Co3Rh4 (space group I4/mmm) | ML-HSE06 | predicted bandgap energy 0.0 eV